{"compound": "Zr8Rh4Si19", "space_group": "I-43m", "system": "V_{Zr} (q = 0) center, Zr-rich chemical potentials", "method": "ML-r2SCAN", "formation energy [eV]": 3.61}
{"compound": "Ba7Ir12Ga12", "space_group": "R-3m", "system": "V_{Ga} (q = 0) center, Ga-rich chemical potentials", "method": "ML-r2SCAN", "formation energy [eV]": 2.14}